Formula  Functional  Remark  Static dielectric constant
a-Ba-W-Zr-O (cation ratio Ba:W:Zr = 35:36:29)  ML-DFT-r2SCAN  a learned potential made the glass  13.0